Learned estimates of DFT results for materials that may not exist (not simulated directly):

ML-r2SCAN gives TbRhGe2 [Immm, No. 71] a shear modulus of 57 GPa.

ML-r2SCAN gives the (113) surface of Er3RhAg3 [C2/m] a surface energy of 1.10 J/m2.

ML-r2SCAN gives β-Ga2O3(100) with a Nb4N5 overlayer an interface energy of 0.44 J/m².

ML-r2SCAN+rVV10 gives I4/mmm In(101) on P4mm BaTiO3(110) (remark: this method failed a lab check) a work of separation of 0.71 J/m².

ML-r2SCAN+rVV10 predicts that C12H12Zr2 [P-1, No. 2] has a mean electron effective mass of 3.3 m_e.

ML-r2SCAN gives the (111) surface of Cu11Ag7Si2 [Cm] a surface energy of 1.25 J/m2.

ML-r2SCAN+rVV10 predicts that a trigonal BaMg2P2(0001)/hexagonal HfB2(0001) stack (remark: this method failed a lab check) has a work of separation of 2.25 J/m².

ML-r2SCAN+rVV10 predicts that a β′-NbRu(101)/orthorhombic MgTi2O5(001) stack (remark: this method failed a lab check) has a work of separation of 2.24 J/m².